# Machine-learning estimates for real and hypothetical materials (not first-principles results)

Crystal	Symmetry	Theory	Remark	Result
amorphous SiO2/HfO2 gate stack with 75% Te–25% B oxide dipole layer	-	ML-r2SCAN	a learned potential made the glass; this method failed a lab check; the HfO2 is largely crystalline	threshold-voltage change (ΔVTH) -0.861 V
Hf3Ta2Si8N18	P321	ML-r2SCAN	-	effective mass of electrons 1.39 m0